This document contains no calculations or measurements, only machine-learned estimates of what each named method would give. Some random noise has been added.

Applied to the Zn interstitial paired with Mg on the Al sublattice at nearest-neighbour distance in AlN (remark: all defects neutral), ML-estimated HSE06 gives the pair binding energy as 5.1 eV.
System: the Ga(010)-on-molybdenum disilicide-type WSi2(101) interface carrying 1.1e15 atoms/cm² of S (remark: this method has passed no lab check, and failed one on pairs that react); functional: ML-estimated r2SCAN+rVV10; relaxed separation work: 1.1 J/m².
According to ML-estimated HSE06, the neutral complex binding energy for Co at a site normally held by Ga immediately neighbouring H at an interstitial site in InGaZnO4 equals 0.79 eV.
Modelling MoO2(-101) (tugarinovite structure) coated with Bi(0001), with C at an areal density of 4.4 nm^-2 at the boundary (remark: not checked against measurements) with ML-estimated r2SCAN, one finds that the relaxed film-substrate work of separation is about 0.1 J/m2.
